Al<sub>2</sub>SiN<sub>3</sub> in Pnnm; ML-r²SCAN (remark: without LO-TO splitting); highest zone-center phonon 951 cm-1
TiCu/AlAs(110); ML-r²SCAN with HSE06 band edges (remark: this method failed a lab check); electron barrier 0.64 eV